Estimated by a model fitted to DFT

surrogate r²SCAN+rVV10 gives a film of Fd3̄m ZnCr₂O₄ (100) on I4/m Ba₂CaWO₆ (110) a W_sep of 2.2 J/m^2.
surrogate r²SCAN+rVV10 gives a film of I4₁/amd TiO₂ (101) on Cmcm CaPtO₃ (110) a W_sep of 1.9 J/m^2.
surrogate r²SCAN+rVV10 gives a film of P6̄2m Pt₂Ge (101̄1) on Pm3̄m TiRu (100) a W_sep of 4.9 J/m^2.
surrogate r²SCAN+rVV10 gives a film of Pmmn RuB₂ (001) on P4̄m2 AlInAs₂ (112) [zincblende (110)] (remark: this method failed a lab check: work of separation) a W_sep of 1.9 J/m^2.
surrogate r²SCAN+rVV10 predicts that a film of P6₃/mmc PtSb (101̄0) on Cmc2₁ Bi₂GeO₅ (100) (remark: this method failed a lab check: work of separation) has a W_sep of 0.4 J/m^2.
surrogate r²SCAN+rVV10 predicts that Zr (0001) deposited on Li₂SiO₃ (100) (lithium metasilicate type) (remark: this method failed a lab check: a work of adhesion's change between two substrates) has a W_sep of 1.1 J/m^2.
surrogate r²SCAN+rVV10 gives a film of P4₂/mnm NiF₂ (110) on P3̄m1 SnSe₂ (0001) a W_sep of 0.3 J/m^2.
surrogate r²SCAN+rVV10 gives a film of I4₁/amd Mo₂N (001) on P6₃/mmc Cd (0001) a W_sep of 1.9 J/m^2.
surrogate r²SCAN+rVV10 gives a film of Pm3̄m LaCd (100) on I4/mmm Ca₄Bi₂O (001) (remark: this method failed a lab check: work of separation) a W_sep of 0.9 J/m^2.
surrogate r²SCAN+rVV10 predicts that Cu (001) deposited on KCl (001) (rock salt type) (remark: this method failed a lab check: a work of adhesion's change between two substrates) has a W_sep of 0.4 J/m^2.
surrogate r²SCAN+rVV10 predicts that a film of Pm3̄m Sr₃SnO (100) on Cmcm ZrSi (111) has a W_sep of 1.4 J/m^2.
surrogate r²SCAN+rVV10 predicts that a film of F4̄3m NiMnSb (111) on Fm3̄m CoSi₂ (111) has a W_sep of 3.1 J/m^2.
surrogate r²SCAN+rVV10 predicts that a film of I4/m Ba₂CaWO₆ (110) on P4/nmm AgLaOS (001) has a W_sep of 1.4 J/m^2.
surrogate r²SCAN+rVV10 gives a film of F4̄3m CuCl (110) on R3̄m NaHF₂ (112̄0) a W_sep of 0.3 J/m^2.
surrogate r²SCAN+rVV10 gives P63/mmc CuAlO2(10-10) on P4/nmm ThOTe(001) a W_sep of 0.3 J/m^2.
surrogate r²SCAN+rVV10 gives a film of C2/m Y₂Si₂O₇ (010) on R3̄m Al₄C₃ (0001) a W_sep of 1.1 J/m^2.
surrogate r²SCAN+rVV10 predicts that C2/m NbSb2(20-1) on P4/mmm TiAl(001) has a W_sep of 3.5 J/m^2.
surrogate r²SCAN+rVV10 gives CuPd (110) deposited on CoSi (001) (FeSi type) (remark: this method has passed no lab check, and failed one on pairs that react) a W_sep of 3.6 J/m^2.
surrogate r²SCAN+rVV10 predicts that Pnnm CuSe2(101) on Fd-3m PrPt2(100) has a W_sep of 2.7 J/m^2.
surrogate r²SCAN+rVV10 gives a film of P3̄m1 CaI₂ (0001) on F4̄3m AlP (100) a W_sep of 0.2 J/m^2.
surrogate r²SCAN+rVV10 predicts that a film of P4̄2₁c Pd₄Se (100) on P6₃/mmc Ru (101̄0) has a W_sep of 4.1 J/m^2.
surrogate r²SCAN+rVV10 predicts that a film of P6/mmm SrPd₅ (101̄0) on Pa3̄ RuS₂ (100) (remark: this method failed a lab check: work of separation) has a W_sep of 2 J/m^2.
surrogate r²SCAN+rVV10 predicts that I41/amd HfSiO4(101) on P21/m HfSe3(001) has a W_sep of 0.5 J/m^2.
surrogate r²SCAN+rVV10 predicts that a film of P6₄22 TaSi₂ (0001) on R3̄m KErTe₂ (101̄1) (remark: this method failed a lab check: work of separation) has a W_sep of 0.9 J/m^2.
surrogate r²SCAN+rVV10 predicts that a film of Fm3̄m Au (110) on R3̄ BaSnF₆ (112̄0) (remark: this method failed a lab check: work of separation) has a W_sep of 0.4 J/m^2.
surrogate r²SCAN+rVV10 predicts that a film of Pm3̄m NdCd (110) on Fd3̄m LaPt₂ (110) has a W_sep of 2.8 J/m^2.
surrogate r²SCAN+rVV10 predicts that a film of F4̄3m AlSb (110) on F4̄3m BP (110) has a W_sep of 1.3 J/m^2.
surrogate r²SCAN+rVV10 predicts that a film of Cmcm TiSi₂ (010) on P2₁3 RhSi (100) has a W_sep of 3.1 J/m^2.
surrogate r²SCAN+rVV10 predicts that Fm-3m ThSe(100) on P4/nmm BaHCl(101) (remark: this method failed a lab check: work of separation) has a W_sep of 1 J/m^2.
surrogate r²SCAN+rVV10 gives a film of P4/mcc TaTe₄ (100) on P6₃/mmc CrSb (101̄0) a W_sep of 0.6 J/m^2.
surrogate r²SCAN+rVV10 predicts that Sb(0001) on ZrO2(−111) (baddeleyite structure) (remark: this method failed a lab check: a work of adhesion's change between two substrates) has a W_sep of 0.4 J/m^2.
surrogate r²SCAN+rVV10 gives a film of P3̄m1 Ba₅Ta₄O₁₅ (0001) on Pnnm FeAs₂ (010) a W_sep of 0.4 J/m^2.